Compound	Functional	ρ [g/cm3]
amorphous Mo72Ca28 oxide	an ML model of a learned potential	4.21